Learned estimates of DFT results for possibly hypothetical materials (not calculations).

| Compound | Space group | Method | Electron band mass [m_e] |
|---|---|---|---|
| K3TeO4F | P-43m | ML-r2SCAN+rVV10 | 0.7 |
| Zr2Rb5F13 | #12 | ML-r2SCAN | 5 |
| CdSrCl4 | #88 | ML-r2SCAN+rVV10 | 0.5 |
| Sn6H3N3O9 | P21 | ML-r2SCAN+rVV10 | 0.4 |
| C7H8LiIN2O2 | #2 | ML-r2SCAN+rVV10 | 7 |
| SnCdK2Cl6 | #146 | ML-r2SCAN+rVV10 | 0.7 |
| PbMoSbO4 | P42/m | ML-r2SCAN+U | 1.0 |
| Ta6Sr4O19 | #197 | ML-r2SCAN+rVV10 | 0.6 |
| Ge2FeCl6 | #12 | ML-r2SCAN+U+rVV10 | 3 |
| K4Rb5Pa5Tl6F40 | I-4m2 | ML-r2SCAN | 44 |
| CeSn2O5 | P-1 | ML-r2SCAN+U | 3 |
| CuPF6 (cuprous hexafluorophosphate) | #163 | ML-r2SCAN | 0.7 |
| YBa2F7 | #15 | ML-r2SCAN | 0.7 |
| Ag2V3NaF18 | #1 | ML-r2SCAN | 22 |
| SrCa2Ti2O7 | Imm2 | ML-r2SCAN | 1.0 |
| Sr4RbK2Cs3H14 | #186 | ML-r2SCAN | 0.8 |